Estimates, from a fitted model

ML-estimated thermal conductivity [W/(m K)]
S0.1O0.9, 2.12
RuGe2, 6.1
Ca3AlGa4Sb7, 1.87
Pnma GaSbSe3, 1.06
As0.53P0.47, 12.7
Ba4Mn3O10, 1.75
BeGeSb2, 21.5
CaZn2Bi2, 2.09